Calculated results with some random noise added

approximate HSE06 hybrid DFT run on 4H-SiC, complex formed by substitutional O on the C site and substitutional N on the C site finished: binding energy (positive if they attract) (N_C(+1) + O_C(0) + 2 e⁻ → N_C–O_C(-1)) = 0.84 eV
approximate HSE06 hybrid DFT run on o-HfO2 (Pca2_1, No. 29), complex formed by substitutional Y on the Hf site and substitutional Mg on the Hf site (remark: the host may rearrange around Mg_Hf(0)) finished: binding energy (positive if they attract) (Mg_Hf(0) + Y_Hf(-1) → Mg_Hf–Y_Hf(-1)) = 0.54 eV
approximate HSE06 hybrid DFT run on wurtzite GaN (P63mc), As on N's site next to Mn on Ga's site finished: binding energy (positive if they attract) (Fermi level at the conduction band's bottom) = -0.31 eV
approximate HSE06 hybrid DFT run on α-Al2O3 (R-3c), Ga on Al's site next to a vacancy of Al (remark: Ga_Al–v_Al can rearrange into a lower defect; v_Al can rearrange into a lower defect) finished: binding energy (positive if they attract) (Ga_Al(0) + v_Al(0) → Ga_Al–v_Al(0)) = 0.27 eV
approximate HSE06 hybrid DFT run on diamond cubic Si (Fd-3m), Ga on Si's site next to Sn on Si's site finished: binding energy (positive if they attract) (Fermi level at the conduction band's bottom) = 0.16 eV